Compound	Space group	Case	Method	Remark	ε(+/0) − E<sub>v</sub> [eV]
Re<sub>6</sub>GaAs<sub>13</sub>	R3m, rhombohedral	As-on-Re antisite defect	ML-HSE06	further charges may be stable	0.33
Fr<sub>6</sub>Te<sub>2</sub>S	I4/mmm, tetragonal	Te-on-Fr antisite defect	ML-r²SCAN+rVV10 with HSE06 band edges	further charges may be stable	0.75
BaLa<sub>2</sub>ZnO<sub>5</sub>	I4/mcm, tetragonal	F replacing O	ML-r²SCAN with HSE06 band edges	further charges may be stable	4.61
MgZn<sub>2</sub>O<sub>3</sub>	Imm2, orthorhombic	Al replacing Zn	ML-DD-RSH-CAM	further charges may be stable	4.87
Zn<sub>2</sub>Be<sub>3</sub>Te<sub>5</sub>	P2<sub>1</sub>, monoclinic	Al replacing Zn	ML-r²SCAN with HSE06 band edges	further charges may be stable	2.20
MgSeSO<sub>5</sub>	C2/c, monoclinic	Al replacing Mg	ML-HSE06	further charges may be stable	3.38
BaGeTeO6	P312	interstitial O	ML-r²SCAN with HSE06 band edges	further charges may be stable	1.79
Zn<sub>3</sub>InGaO<sub>6</sub>	R3m, rhombohedral	vanadium replacing Zn	ML-DD-RSH-CAM	further charges may be stable	3.79
In<sub>2</sub>AsS<sub>2</sub>	C2/m, monoclinic	interstitial H atom	ML-DD-RSH-CAM	further charges may be stable	1.14
Zr3N4	Pnma	Ta on Zr's site	ML-r²SCAN with HSE06 band edges	further charges may be stable	2.02
LaBN2	I-42d	interstitial H	ML-HSE06	further charges may be stable	2.28
C<sub>8</sub>H<sub>12</sub>Cl<sub>2</sub>O<sub>4</sub>	P2<sub>1</sub>/c, monoclinic	vacancy on the Cl sublattice	ML-DD-RSH-CAM	further charges may be stable	3.74
Rb<sub>2</sub>Ni<sub>3</sub>Se<sub>4</sub>	P6<sub>3</sub>/mmc, hexagonal	F replacing Se	ML-HSE06	further charges may be stable	0.52
Cu<sub>2</sub>SnGeS<sub>4</sub>	Pmn2<sub>1</sub>, orthorhombic	Se replacing Sn	ML-DD-RSH-CAM	further charges may be stable	0.42
Cu<sub>2</sub>HgIn<sub>2</sub>S<sub>5</sub>	Cm, monoclinic	Sn replacing In	ML-r²SCAN with HSE06 band edges	further charges may be stable	0.72
SrCN2	R-3m	Ho on Sr's site	ML-HSE06	further charges may be stable; 4f levels left out	4.03